Calculated results with some random noise added

formula  space group  case  theory  remark  result
zinc blende SiGe  -  defect pair of a substitutional tin impurity at the germanium site and fluorine at an interstitial site (Sn_Ge–F_i), ordered alloy  approximate HSE  Sn_Ge(0) can rearrange into a lower defect; F_i(+1) can rearrange into a lower defect; F_i can rearrange into a lower defect  binding energy (energy released on pairing) for Sn_Ge^× + F_i^• ⇌ (Sn_Ge-F_i)^• 0.11 eV
sapphire (aluminium oxide)  -  defect pair of a substitutional carbon impurity at the aluminum site and a substitutional carbon impurity at the oxygen site (CAl–CO)  approximate HSE  the host may rearrange around C_Al–C_O(+7); C_Al–C_O(+7) may not be converged; C_O(+6) may not be converged; a level of C_Al–C_O may be missing  binding energy (energy released on pairing) for EF at the VBM -0.45 eV
monoclinic HZO  Pc  defect pair of a substitutional yttrium impurity at the hafnium site and hydrogen at an interstitial site (Y_Hf–H_i), ordered alloy  approximate HSE  -  binding energy (energy released on pairing) for Y_Hf′ + H_i′ ⇌ (Y_Hf-H_i)′′ -0.04 eV
m-hafnium dioxide  -  defect pair of a substitutional calcium impurity at the hafnium site and a substitutional strontium impurity at the hafnium site (CaHf–SrHf)  approximate HSE  the host may rearrange around Ca_Hf–Sr_Hf(0); the host may rearrange around Ca_Hf–Sr_Hf(-1)  (0/-) CTL above the VBM 0.58 eV
diamond cubic silicon  Fd-3m  defect pair of a substitutional aluminum dopant and a substitutional tin dopant (AlSi–SnSi)  approximate HSE  Al_Si–Sn_Si(+1) may not be converged; Al_Si–Sn_Si(0) may not be converged; at or just beyond a band edge in HSE06  (+/0) CTL above the VBM 0.47 eV
wurtzite GaN  P63mc  interstitial H next to interstitial N  approximate HSE  -  binding energy (energy released on pairing) for EF at the VBM -0.41 eV
4H-silicon carbide  P6_3mc  defect pair of a substitutional boron impurity at the carbon site and a substitutional scandium impurity at the silicon site (BC–ScSi)  approximate HSE  B_C–Sc_Si can rearrange into a lower defect  binding energy (energy released on pairing) for neutral pair from neutral constituents 1.74 eV
cubic carbon  Fd-3m  defect pair of a substitutional silicon dopant and a substitutional tin dopant (SiC–SnC)  approximate HSE  -  (+/0) CTL above the VBM 1.62 eV